Task: estimate the ML-r2SCAN+rVV10 result for 6H SiC(0001)B on P21/c TaON(100) (remark: this method failed a lab check).
Answer: work of separation per unit area 3.1 J/m^2

Task: estimate the ML-r2SCAN+rVV10 result for tetragonal Ni$_{2}$B(211)/orthorhombic YAlO$_{3}$(001) (remark: this method failed a lab check).
Answer: work of separation per unit area 1.9 J/m^2

Task: estimate the ML-r2SCAN+rVV10 result for cubic Fe$_{3}$Si(110)/cubic TiN(100) (remark: this method failed a lab check).
Answer: work of separation per unit area 2.1 J/m^2

Q: What does ML-r2SCAN+rVV10 give for cubic SrPd$_{2}$(111)/monoclinic Lu$_{2}$WO$_{6}$(001) (remark: this method failed a lab check)?
A: The work of separation per unit area is 1.8 J/m^2.

Task: estimate the ML-r2SCAN+rVV10 result for cubic YNi$_{2}$(100)/hexagonal V$_{2}$AlC(0001) (remark: this method failed a lab check).
Answer: work of separation per unit area 3.9 J/m^2

Q: What does ML-r2SCAN+rVV10 give for Im-3m Nb(110) on R-3c Ba3W2O9(11-23) (remark: this method failed a lab check)?
A: The work of separation per unit area is 1.7 J/m^2.

Task: estimate the ML-r2SCAN+rVV10 result for cubic Nb$_{3}$Pt(110)/W(100) [Im$\bar{3}$m] (remark: this method failed a lab check).
Answer: work of separation per unit area 6.1 J/m^2

Task: estimate the ML-r2SCAN+rVV10 result for tetragonal Pt$_{3}$Ge(112)/cubic Gd$_{2}$O$_{3}$(110), coincidence cell 2 (remark: this method failed a lab check).
Answer: work of separation per unit area 1.8 J/m^2

Q: What does ML-r2SCAN+rVV10 give for tetragonal AgInS$_{2}$(101)/tetragonal CuGaS$_{2}$(110) (remark: this method failed a lab check)?
A: The work of separation per unit area is 0.7 J/m^2.

Task: estimate the ML-r2SCAN+rVV10 result for tetragonal ZnCN$_{2}$(110)/hexagonal MoTe$_{2}$(0001), coincidence cell 2 (remark: this method failed a lab check).
Answer: work of separation per unit area 0.3 J/m^2

Task: estimate the ML-r2SCAN+rVV10 result for cubic Pb(100)/tetragonal Sr$_{2}$TiO$_{4}$(001) (remark: this method failed a lab check).
Answer: work of separation per unit area 0.5 J/m^2

Q: What does ML-r2SCAN+rVV10 give for cubic InP(110)/rhombohedral Cs$_{2}$O(10$\bar{1}$4) (remark: this method failed a lab check)?
A: The work of separation per unit area is 0.7 J/m^2.

Q: What does ML-r2SCAN+rVV10 give for tetragonal ZrGeO$_{4}$(001)/cubic Li$_{3}$NbO$_{4}$(110) (remark: this method failed a lab check)?
A: The work of separation per unit area is 1.0 J/m^2.

Task: estimate the ML-r2SCAN+rVV10 result for Fm-3m ScSb(100) on P4/mmm MnIr(110) (remark: this method failed a lab check).
Answer: work of separation per unit area 2.7 J/m^2

Q: What does ML-r2SCAN+rVV10 give for cubic Al(111)/tetragonal MgSiAs$_{2}$(001) (remark: this method failed a lab check)?
A: The work of separation per unit area is 1.3 J/m^2.

Q: What does ML-r2SCAN+rVV10 give for orthorhombic FeAl$_{6}$(001)/tetragonal TiSb$_{2}$(112) (remark: this method failed a lab check)?
A: The work of separation per unit area is 1.9 J/m^2.